Source of all values: a machine-learned model estimating the named method's output, not calculations or measurements. Some random noise has been added.

What does ML-estimated r2SCAN meta-GGA give for the segregation energy (best interface site versus semiconductor bulk, negative values favour pile-up) of the Bi_Si substitutional defect at an interface site in the ErBi/Si (111) stack (remark: an idealized interface)? -1.8 eV.
For Sc on Ge's site next to Se on Ge's site in zinc-blende SiGe (F-43m, an ordered alloy), the ML-estimated HSE06 hybrid DFT binding energy (positive means attraction) for neutral pair from neutral constituents is 1.7 eV.
Based on ML-estimated r2SCAN meta-GGA, the best-site segregation energy for palladium at an interstitial site at the junction of RhSi and Si (001) (remark: an idealized interface) is estimated at -2.01 eV.
The ML-estimated r2SCAN+rVV10 data give the interfacial work of separation (both surfaces relaxed, impurity retained by the one that binds it more strongly) for the Nb (110)/CaF2 (111) (fluorite structure) junction incorporating an amount of oxygen equivalent to 0.25 ML (remark: this method failed a lab check: a work of adhesion's change between two substrates) as about 0.7 J/m^2.
ML-estimated r2SCAN meta-GGA relaxed separation work (lower of the values for leaving the impurity on the film or on the substrate) for Y (0001) in contact with MgO (001) (rock salt structure) across an interface containing sulfur at 0.94 monolayer coverage (remark: not checked against measurements): 0.14 J/m^2.
